Machine-learning estimates for materials that may not exist (not first-principles results)

crystal	symmetry	theory	lowest photon energy with direct absorption coefficient α_dir ≥ 1 μm⁻¹ [eV]
KTlBr2	P4/mmm	ML-r2SCAN+rVV10 shifted to the HSE06 gap	3.18
Sr2NbCo2SbO10	P21	ML-r2SCAN+U shifted to the HSE06 gap	3.19
Rb2LaBr5	P4/mmm	ML-r2SCAN+rVV10 shifted to the HSE06 gap	5.06
Na4Ag2SbAs	Amm2	ML-r2SCAN shifted to the HSE06 gap	1.43
AgCeH2Cl8	P-1	ML-r2SCAN+rVV10 shifted to the HSE06 gap	1.46
Ba3YAl2B3O12	P-1	ML-r2SCAN shifted to the HSE06 gap	6.77
AgSc5S8	F-43m	ML-r2SCAN+rVV10 shifted to the HSE06 gap	2.75
SnWO4	Pnma	ML-r2SCAN shifted to the HSE06 gap	3.05
Fr10Mg2Zn3Cl20	P-43n	ML-r2SCAN+rVV10 shifted to the HSE06 gap	5.55
NaLa7Te2O14	P-1	ML-r2SCAN shifted to the HSE06 gap	3.16
Ca3TbNbO7	I41/amd	ML-r2SCAN shifted to the HSE06 gap	4.79
TlInSnBr6	P312	ML-r2SCAN+rVV10 shifted to the HSE06 gap	3.07